Estimates for ideal, clean interfaces

Ti₈C₅(01-12)/TiH₂(112) by ML-predicted r2SCAN+rVV10 -> work of separation W_sep 3.1 J m-2
Mo(111)/YGe₃(010) by ML-predicted r2SCAN+rVV10 -> work of separation W_sep 4 J m-2